Values estimated by a neural network for materials that may not exist (not first-principles results)

## Sr3Sc2O6 (R-3c)
ML-r²SCAN+rVV10 results
hole effective mass m_p*: 1.88 m_0

## TiHf2O3 (I4/mmm), neutral O vacancy defect, O-rich regime
ML-r2SCAN results
formation energy: 5.77 eV

## Ta(110) on top of W-terminated WC(0001) (tungsten carbide structure)
ML-r²SCAN+rVV10 results
remark: this method failed a lab check
interfacial cleavage energy: 5.60 J m⁻²

## glassy As22Sb21Se57
an ML model of a learned potential results
volumetric mass density: 4.74 g/cm3

## Ba14Hf4Nb2Zn3MoN22 (P21), Hf and Nb on each other's sites, charge: 0
ML-r2SCAN results
ΔE for site exchange of a nearby atom pair: 0.13 eV

## LuBiO4 (C2/c), Bi and Lu on each other's sites, charge: 0
ML-r2SCAN results
ΔE for site exchange of a nearby atom pair: 1.30 eV

## SnGa3NaP4 (P3m1), P self-interstitial
ML-r²SCAN+rVV10 with HSE06 band edges results
remark: further charges may be stable
(+1/0) thermodynamic transition level above the valence band edge: 0.32 eV

## Zn2CuO3 (Cc)
ML-r²SCAN+U results
hole effective mass m_p*: 2.64 m_0

## Rb2TlRh3F12 (R-3m)
ML-r2SCAN results
hole effective mass m_p*: 6.4 m_0

## Hg3S2Cl2 (I213), Cl on S's site
ML-HSE06 results
remark: further charges may be stable
(+1/0) thermodynamic transition level above the valence band edge: 2.64 eV

## SnZn16Mg7Se16O8(100) surface (P21)
ML-r²SCAN+rVV10 results
surface energy σ: 0.62 J m⁻²

## amorphous Hf70Ti21Si9 oxide
ML-r²SCAN with HSE06's shift results
remark: a learned potential made the glass; this method failed a lab check
predicted Tauc bandgap E_g: 4.35 eV

## F-43m BAs(111)A on Pbca HfO2(010)
ML-r²SCAN+rVV10 with HSE06 band edges results
valence band lineup (BAs measured from HfO2): 4.64 eV

## CuGa3Mg11Y33Ba4 (Cm)
ML-r2SCAN results
ω_p: 1.13 eV

## Ti2Zn3N5 (C2/m), neutral N vacancy defect, N-rich regime
ML-r2SCAN results
formation energy: -0.70 eV

## Ga12CoEr4 (C2/m)
ML-r2SCAN results
shear elastic modulus: 57 GPa

## BiAsO4·H2O (C2/c)
ML-r²SCAN+U and HSE06 results
static ε_r: 18.8

## interface of BaTiO3 with BaZr0.25Ti0.75O3, pseudomorphic on KNbO3(001)
an ML model of a dielectric-dependent hybrid+SOC results
remark: this method failed a lab check
conduction band lineup (BaZr0.25Ti0.75O3 measured from BaTiO3): -0.05 eV

## ScBiSr2O6 (P21/c)
ML-r2SCAN results
hole effective mass m_p*: 3.6 m_0

## strontium selenide (SrSe) (Fm-3m), Li on the Sr site
ML-HSE06 results
remark: further charges may be stable
(0/-1) thermodynamic transition level above the valence band edge: 0.35 eV

## Zn2Tl3NaF8 (P-3m1)
ML-HSE06 results
predicted electronic band gap: 5.12 eV

## 1L SnS in contact with Bi(0001)
ML-r²SCAN+rVV10 results
unrelaxed W_sep: 0.38 J m⁻²

## Fe4KSb12 skutterudite(100) surface
ML-r2SCAN results
vacuum work function: 4.34 eV

## Si–a-Ta0.6Zr0.4O2.3 interface
ML-r²SCAN with hybrid band edges results
remark: a learned potential made the glass; this method failed a lab check
conduction band offset (Ta0.6Zr0.4O2.3 relative to Si): 0.78 eV